{"formula": "Tl(0001)/fluorite-structured ThO2(110) stack", "xc": "ML-r²SCAN+rVV10 with HSE06 band edges", "electron injection barrier [eV]": 2.95}
{"formula": "Pb(001)/GeO2(110) (rutile type) stack", "xc": "ML-r²SCAN+rVV10 with HSE06 band edges", "electron injection barrier [eV]": 0.39}
{"formula": "Al3Sc(111)/La-terminated X1 oxyorthosilicate-structured La2SiO5(010) stack", "xc": "ML-r²SCAN+rVV10 with HSE06 band edges", "electron injection barrier [eV]": 1.82}
{"formula": "Ti(0001)/ilmenite-structured MgTiO3(10−14) stack", "xc": "ML-r²SCAN+rVV10 with HSE06 band edges", "electron injection barrier [eV]": 0.75}
{"formula": "Ag(001)/β-YF3-structured YF3(010) stack", "xc": "ML-r²SCAN+rVV10 with HSE06 band edges", "electron injection barrier [eV]": 3.53}
{"formula": "Ag(001) on PbWO4(001) (scheelite structure)", "xc": "ML-r²SCAN+rVV10 with HSE06 band edges", "electron injection barrier [eV]": 1.09}
{"formula": "Zn(0001)/orthorhombic perovskite-structured LaScO3(010) stack", "xc": "ML-r²SCAN+rVV10 with HSE06 band edges", "electron injection barrier [eV]": 2.55}
{"formula": "Pt(111)/Si-terminated X1 oxyorthosilicate-structured La2SiO5(010) stack", "xc": "ML-r²SCAN+rVV10 with HSE06 band edges", "electron injection barrier [eV]": 3.19}
{"formula": "Ru(0001)/K2NiF4-structured Sr2TiO4(001) stack", "xc": "ML-r²SCAN+rVV10 with HSE06 band edges", "electron injection barrier [eV]": 0.83}
{"formula": "Sn(100) on In2O3(01−12) (corundum structure)", "xc": "ML-r²SCAN+rVV10 with HSE06 band edges", "electron injection barrier [eV]": -0.35}
{"formula": "Au(111) on Sr-ended SrHfO3(010) (orthorhombic perovskite structure)", "xc": "ML-r²SCAN+rVV10 with HSE06 band edges", "electron injection barrier [eV]": 3.70}
{"formula": "W(110)/orthorhombic perovskite-structured YAlO3(010) stack", "xc": "ML-r²SCAN+rVV10 with HSE06 band edges", "electron injection barrier [eV]": 3.55}
{"formula": "CoAl(110) on Si2N2O(110) (sinoite structure)", "xc": "ML-r²SCAN+rVV10 with HSE06 band edges", "electron injection barrier [eV]": 4.08}
{"formula": "Tl(0001)/scheelite-structured LiYF4(112) stack", "xc": "ML-r²SCAN+rVV10 with HSE06 band edges", "electron injection barrier [eV]": 3.39}
{"formula": "Bi(0001)/fluorite-structured CaF2(111) stack", "xc": "ML-r²SCAN+rVV10 with HSE06 band edges", "electron injection barrier [eV]": 3.98}
{"formula": "Co(0001)/orthorhombic perovskite-structured LaGaO3(010) stack", "xc": "ML-r²SCAN+rVV10 with HSE06 band edges", "electron injection barrier [eV]": 2.69}
{"formula": "Ir(111)/B-type pentoxide-structured Nb2O5(111) stack", "xc": "ML-r²SCAN+rVV10 with HSE06 band edges", "electron injection barrier [eV]": 0.91}
{"formula": "Y(0001)/orthorhombic perovskite-structured CaZrO3(001) stack", "xc": "ML-r²SCAN+rVV10 with HSE06 band edges", "electron injection barrier [eV]": 0.75}
{"formula": "Pd(001)/zabuyelite-structured Li2CO3(001) stack", "xc": "ML-r²SCAN+rVV10 with HSE06 band edges", "electron injection barrier [eV]": 4.31}
{"formula": "Co(0001)/HfO2(001) (tetragonal zirconia type) stack", "xc": "ML-r²SCAN+rVV10 with HSE06 band edges", "electron injection barrier [eV]": 1.94}
{"formula": "Ni(001)/matlockite-structured LaOBr(001) stack", "xc": "ML-r²SCAN+rVV10 with HSE06 band edges", "electron injection barrier [eV]": 1.42}
{"formula": "Au(111)/scheelite-structured CaWO4(001) stack", "xc": "ML-r²SCAN+rVV10 with HSE06 band edges", "electron injection barrier [eV]": 1.86}
{"formula": "TiAl(101) on SrSnO3(001) (orthorhombic perovskite structure)", "xc": "ML-r²SCAN+rVV10 with HSE06 band edges", "electron injection barrier [eV]": -0.28}
{"formula": "Cr(110)/scheelite-structured HfGeO4(112) stack", "xc": "ML-r²SCAN+rVV10 with HSE06 band edges", "electron injection barrier [eV]": 2.24}
{"formula": "RuAl(110)/X1 oxyorthosilicate-structured La2SiO5(−101) stack", "xc": "ML-r²SCAN+rVV10 with HSE06 band edges", "electron injection barrier [eV]": 2.70}
{"formula": "K(110) on SiC(110) (zinc blende structure)", "xc": "ML-r²SCAN+rVV10 with HSE06 band edges", "electron injection barrier [eV]": 0.35}
{"formula": "CoAl(110)/GeO2(101) (rutile type) stack", "xc": "ML-r²SCAN+rVV10 with HSE06 band edges", "electron injection barrier [eV]": 0.49}
{"formula": "Co(0001) on In2O3(0001) (corundum structure)", "xc": "ML-r²SCAN+rVV10 with HSE06 band edges", "electron injection barrier [eV]": -0.25}
{"formula": "Pt(111)/rock salt-structured BaO(110) stack", "xc": "ML-r²SCAN+rVV10 with HSE06 band edges", "electron injection barrier [eV]": 1.52}
{"formula": "Pt(001)/scheelite-structured HfGeO4(112) stack", "xc": "ML-r²SCAN+rVV10 with HSE06 band edges", "electron injection barrier [eV]": 3.30}
{"formula": "Cu(001) on TiO2(110) (rutile structure)", "xc": "ML-r²SCAN+rVV10 with HSE06 band edges", "electron injection barrier [eV]": 0.46}
{"formula": "Al3Sc(111) on CaMoO4(112) (scheelite structure)", "xc": "ML-r²SCAN+rVV10 with HSE06 band edges", "electron injection barrier [eV]": 0.49}